Values estimated by a neural network (not simulated directly).

formula & symmetry & functional & energy offset between the first and second valence bands [eV] \\
\hline
tetragonal CaZnPF & P4/nmm & ML-DFT (r2SCAN) & 0.000 \\
orthorhombic K$_2$Ce$_2$O$_5$ & Cmce & ML-r2SCAN+rVV10 & 0.004 \\
Mg2Ge2As3P & C2 & ML-DFT (r2SCAN) & 0.188 \\
C15H12BrLaO & P222 & ML-r2SCAN+rVV10 & 0.001 \\
Sr3YZrNO5 & Pmmm & ML-DFT (r2SCAN) & 0.066 \\
MgGa2S4 & I-4 & ML-r2SCAN+rVV10 & 0.017 \\
tetragonal CsAg$_5$S$_3$ & P4$_2$/mnm & ML-r2SCAN+rVV10 & 0.005 \\
orthorhombic MgInF$_5$ & Immm & ML-DFT (r2SCAN) & 0.047 \\
hexagonal VZn$_2$InTe$_5$O & P6$_3$mc & ML-DFT (r2SCAN) & 0.002 \\
orthorhombic KOsO$_3$N & Pnma & ML-DFT (r2SCAN) & 0.001 \\
tetragonal Hg$_4$OF$_6$ & P4$_2$/nmc & ML-DFT (r2SCAN) & 0.000 \\
triclinic Bi$_4$ZnO$_8$ & P1 & ML-DFT (r2SCAN) & 0.296 \\
orthorhombic RaTeO$_4$ & Cmcm & ML-DFT (r2SCAN) & 0.019 \\
orthorhombic BaLa$_2$Se$_4$ & Cmcm & ML-r2SCAN+rVV10 & 0.007 \\
rhombohedral Th$_2$H$_2$TeS$_2$ & R-3m & ML-r2SCAN+rVV10 & 0.022 \\
triclinic Li$_2$MgSnS$_4$ & P-1 & ML-DFT (r2SCAN) & 0.029 \\
tetragonal Ba$_2$RaSc$_2$O$_6$ & I4/mmm & ML-DFT (r2SCAN) & 0.018 \\
O2H8BiGeNS4 & P21 & ML-r2SCAN+rVV10 & 0.013 \\
tetragonal Cs$_2$CuICl$_6$ & I4/mmm & ML-r2SCAN+rVV10 & 0.318 \\
rhombohedral NaTl$_2$Ba(BO$_3$)$_3$ & R3 & ML-DFT (r2SCAN) & 0.042 \\
monoclinic RbLiZrO$_3$ & C2/c & ML-DFT (r2SCAN) & 0.030 \\
orthorhombic Ba$_5$Dy$_8$Ca$_4$Se$_{21}$ & P2$_1$2$_1$2$_1$ & ML-DFT (r2SCAN) & 0.002 \\
Cs2Te5 & C2/m & ML-r2SCAN+rVV10 & 0.752 \\
Al1 Li1 Se2 & C2/c, No. 15 & ML-r2SCAN+rVV10 & 0.069 \\
hexagonal YAlSeTe & P-6m2 & ML-r2SCAN+rVV10 & 1.222 \\
orthorhombic C$_4$H$_{16}$Cl$_6$N$_2$Pb & Pnnm & ML-r2SCAN+rVV10 & 0.311 \\
Li3LaCo2Se6 & C2/m & ML-DFT (r2SCAN) & 0.091 \\
CsB3O5 & P212121 & ML-DFT (r2SCAN) & 0.000 \\
monoclinic CsSrYBr$_6$ & P2$_1$/m & ML-r2SCAN+rVV10 & 0.002 \\
monoclinic Cs$_2$TiTe$_3$ & C2/m & ML-r2SCAN+rVV10 & 0.017 \\
monoclinic C$_{14}$F$_9$ClN$_2$ & P2$_1$ & ML-r2SCAN+rVV10 & 0.020 \\
rhombohedral Y$_2$MgSrO$_6$ & R-3 & ML-r2SCAN+U & 0.014 \\